Output of a DFT surrogate for possibly hypothetical materials (not first-principles results):

We ran ML-r2SCAN+rVV10 on Al3Si in Pm-3m and found that its bulk modulus B is 90 GPa.
We ran ML-r2SCAN+rVV10 on AlF4NO in P4bm and found that its bulk modulus B is 60 GPa.